Predictions of a model fitted to DFT for known or invented materials:

## junction between zinc selenide and In₀.₃₁₂₅Al₀.₅₆₂₅Ga₀.₁₂₅P on a (001) Al₀.₆₂₅Ga₀.₃₇₅As substrate
ML-HSE06 with spin–orbit coupling results
remark: this method failed a lab check
hole barrier from the first layer into the second: -0.21 eV

## amorphous B53H27N20 at 2.498 g/cm³
ML-r²SCAN+rVV10 results
remark: a learned potential made the glass
Young's modulus: 365 GPa

## HfPd₂Si(0 1 1) surface (Pnma)
ML-r2SCAN results
surface energy: 1.93 J/m²

## Na14Cd2O9 (P-3), Tb on Cd's site
ML-HSE06 results
remark: further charges may be stable; 4f levels left out
transition level above valence band (+1/0): 2.83 eV